Estimates, from a fitted model

# ML-estimated elastic stiffness c_33 [GPa]; ML-estimated coefficient of thermal expansion [10⁻⁶/K]
SiSeO3: 81 17.8
Zn2Cr: 156 19.6
F2: 11.0 44.1
AgB2 (silver diboride): 283 9.3
Bi0.84Sb1.16Se3: 53 17.6
DyBiO3: 161 10.2
Mg0.99Zn0.01F2 (P42/mnm): 203 10.7
Re0.94Ni0.06 (#194): 667 6.1
AlSeF: 72 12.4
Ca5Cu2Br3F11: 68 15.4
Zn2In: 90 26.6
TmAg2Rh2C: 239 10.7
InCl2 (indium(II) chloride): 24.2 27.2
Ce0.12Sn0.88O2 (P42/nmc): 306 5.8
Hf3Be4Ge3O16: 306 5.0
CdClF (#129): 63 20.6
DyCo2B2C: 316 7.4
Re0.94Cl0.06: 584 6.8
KLiSeO4: 56 31.8
GeC: 405 3.4
Ti2SnF10: 56 15.0
KNaTm4SO10: 187 12.3
Ba(HS)2: 35.0 18.1
RbSb3: 26.1 27.8